Output of a DFT surrogate for possibly hypothetical materials (not first-principles results).

compound	functional	result
Cmcm Al2TiO5(010) on P63/mmc WSe2(0001)	ML-r2SCAN+rVV10 with HSE06 band edges	barrier height for holes going from Al2TiO5 to WSe2 -3.9 eV
rhombohedral Al2O3(01-12) covered by ZnWO4(110)	ML-r2SCAN+rVV10 with HSE06 band edges	barrier height for holes going from ZnWO4 to Al2O3 0.0 eV